Estimated by a model fitted to DFT

Task: estimate the estimated r²SCAN+rVV10 result for the CaF2(111)/SrZnF4(112) interface.
Answer: work of separation 1.19 J/m²

Task: estimate the estimated r²SCAN+rVV10 result for Pnma Ni2Ge(101) on P63/mmc MnBi(10-10).
Answer: work of separation 1.9 J/m²

Q: What does estimated r²SCAN+rVV10 give for the TbMg(111)/Ti(0001) interface?
A: The work of separation is 2.64 J/m².

Task: estimate the estimated r²SCAN+rVV10 result for Zn(0001) on YTaO4(010) (M′-fergusonite structure) (remark: this method failed a lab check: a work of adhesion's change between two substrates).
Answer: work of separation 0.48 J/m²

Task: estimate the estimated r²SCAN+rVV10 result for Pb(111) on LaOCl(001) (matlockite structure) (remark: this method failed a lab check: a work of adhesion's change between two substrates).
Answer: work of separation 0.29 J/m²

Q: What does estimated r²SCAN+rVV10 give for Im-3m Nb(110) on Fd-3m TiW(100) [bcc (100)]?
A: The work of separation is 4.03 J/m².

Task: estimate the estimated r²SCAN+rVV10 result for the WSi2(001)/BaHCl(001) interface (remark: this method failed a lab check: work of separation).
Answer: work of separation 0.46 J/m²

Task: estimate the estimated r²SCAN+rVV10 result for I4/mmm Pt2Si(101) on Pm-3m NdZn(111).
Answer: work of separation 3.23 J/m²

Task: estimate the estimated r²SCAN+rVV10 result for I-42d CuAlSe2(110) on R-3 TiNb3O6(10-11).
Answer: work of separation 1.23 J/m²

Task: estimate the estimated r²SCAN+rVV10 result for the LaSn3(100)/CaSe(100) interface (remark: this method failed a lab check: work of separation).
Answer: work of separation 0.65 J/m²

Q: What does estimated r²SCAN+rVV10 give for the BaMoO3(100)/Ti8C5(01-12) interface?
A: The work of separation is 3.93 J/m².

Task: estimate the estimated r²SCAN+rVV10 result for the TiSi(001)/Nb(100) interface.
Answer: work of separation 3.9 J/m²

Q: What does estimated r²SCAN+rVV10 give for the TaB2(10-11)/Nd(0001) interface?
A: The work of separation is 2.89 J/m².

Q: What does estimated r²SCAN+rVV10 give for the Be(10-11)/AlGaN2(110) [wurtzite (10-10)] interface (remark: this method failed a lab check: work of separation)?
A: The work of separation is 2.1 J/m².

Q: What does estimated r²SCAN+rVV10 give for Pm-3m Cu3Au(100) on Fm-3m Ir(100)?
A: The work of separation is 5.38 J/m².

Q: What does estimated r²SCAN+rVV10 give for the AuSn(0001)/CaCd2As2(0001) interface (remark: this method failed a lab check: work of separation)?
A: The work of separation is 1.64 J/m².

Task: estimate the estimated r²SCAN+rVV10 result for the Cr2AlC(10-10)/SrMg(100) interface.
Answer: work of separation 1.89 J/m²

Q: What does estimated r²SCAN+rVV10 give for the ScPd3(110)/MnPt(110) interface?
A: The work of separation is 3.62 J/m².

Task: estimate the estimated r²SCAN+rVV10 result for the YCu5(0001)/InF3(01-12) interface (remark: this method failed a lab check: work of separation).
Answer: work of separation 1.91 J/m²

Q: What does estimated r²SCAN+rVV10 give for the In(101)/Sr3SiO(010) interface (remark: this method failed a lab check: work of separation)?
A: The work of separation is 1.2 J/m².

Q: What does estimated r²SCAN+rVV10 give for Imma BaAg2(011) on Pm-3n Cr3Si(110)?
A: The work of separation is 2.24 J/m².

Task: estimate the estimated r²SCAN+rVV10 result for the PtO2(010)/BaSiO3(001) interface.
Answer: work of separation 0.95 J/m²

Task: estimate the estimated r²SCAN+rVV10 result for the ZrIr3(111)/V2AlC(0001) interface.
Answer: work of separation 6.35 J/m²

Q: What does estimated r²SCAN+rVV10 give for the Te(10-10)/RbDyS2(10-14) interface?
A: The work of separation is 0.42 J/m².

Task: estimate the estimated r²SCAN+rVV10 result for Fd-3m Ti2C(111) on P-3m1 La2O2Se(0001) (remark: this method failed a lab check: work of separation).
Answer: work of separation 2.17 J/m²

Q: What does estimated r²SCAN+rVV10 give for the GdScO3(100)/rhombohedral MoS2(0001) interface?
A: The work of separation is 0.45 J/m².

Q: What does estimated r²SCAN+rVV10 give for the AlInAs2(100) [zincblende (110)]/AlInP2(112) [zincblende (110)] interface?
A: The work of separation is 1.96 J/m².

Task: estimate the estimated r²SCAN+rVV10 result for the BaMoO3(100)/BaSrTi2O6(110) [perovskite (100)] interface (remark: this method failed a lab check: work of separation).
Answer: work of separation 2.9 J/m²

Q: What does estimated r²SCAN+rVV10 give for the TmTl(100)/NdOCl(001) interface (remark: this method failed a lab check: work of separation)?
A: The work of separation is 1 J/m².

Task: estimate the estimated r²SCAN+rVV10 result for the cubic TaN(100)/cubic GaN(110) interface (remark: this method failed a lab check: work of separation).
Answer: work of separation 2.51 J/m²

Task: estimate the estimated r²SCAN+rVV10 result for the Mo5Si3(101)/IrAs3(110) interface (remark: this method failed a lab check: work of separation).
Answer: work of separation 3.39 J/m²

Task: estimate the estimated r²SCAN+rVV10 result for the Sb(0001)/Cu2GeS3(010) interface (remark: this method failed a lab check: work of separation).
Answer: work of separation 0.45 J/m²